Machine-learning estimates, not calculations

Sr(111) on MoC(10−11) (tungsten carbide structure) | ML-estimated r2SCAN+rVV10 (remark: this method has passed no lab check, and failed one on pairs that react) | ideal work of separation 2.1 J/m²
Fm-3m Ir(100) on I4/mmm Bi2O2Te(112) | ML-estimated r2SCAN+rVV10 (remark: this method failed a lab check: work of separation) | ideal work of separation 2.5 J/m²
R-3m NaTlO2(10-14) on P42/mmc PtS(101) | ML-estimated r2SCAN+rVV10 | ideal work of separation 1.1 J/m²
tetragonal CoSn₂(110) covered by B2 TiRe(100) | ML-estimated r2SCAN+rVV10 | ideal work of separation 3.9 J/m²
trigonal Ta₂C(0001) covered by CaCu5-type YCo₅(0001) | ML-estimated r2SCAN+rVV10 | ideal work of separation 5.2 J/m²
Fm-3m ZrC(100) on Fm-3m Ir(100) | ML-estimated r2SCAN+rVV10 | ideal work of separation 4 J/m²
orthorhombic PtSi(101) covered by body-centered tetragonal In(001) | ML-estimated r2SCAN+rVV10 | ideal work of separation 2 J/m²
monoclinic MgWO₄(110) covered by orthorhombic Ni₂Ge(001) | ML-estimated r2SCAN+rVV10 (remark: this method failed a lab check: work of separation) | ideal work of separation 1.4 J/m²
cubic HfB₁₂(100) covered by hcp Os(101̄0) | ML-estimated r2SCAN+rVV10 | ideal work of separation 5 J/m²
hexagonal Sr(101̄0) covered by TiSi₂(001) [Fddd] | ML-estimated r2SCAN+rVV10 | ideal work of separation 1.6 J/m²
C15 YNi₂(100) covered by orthorhombic BaPd(010) | ML-estimated r2SCAN+rVV10 | ideal work of separation 1.6 J/m²
Fd-3m Si(111) on Fm-3m Li2O(111) | ML-estimated r2SCAN+rVV10 | ideal work of separation 1.1 J/m²